Estimated by a model fitted to DFT

compound, symmetry, system, method, result
GaSb, -, "P_i [-1], zinc-blende", ML-HSE06, rate-limiting migration barrier 0.82 eV
InGaZnO4, P2/m, "complex of substitutional Sb on the Zn sublattice and a Fe interstitial, an ordered alloy", ML-estimated HSE06, binding energy in the neutral charge state 0.28 eV